Estimates for ideal, clean interfaces

P2/c YTaO4(001) on P-3m1 CaMg2As2(0001) by surrogate r2SCAN+rVV10 → separation work 1.25 J m⁻²
CsCl-type YbIn (111) grown on cubic Si (100) by surrogate r2SCAN+rVV10 (remark: this method failed a lab check: work of separation) → separation work 2.2 J m⁻²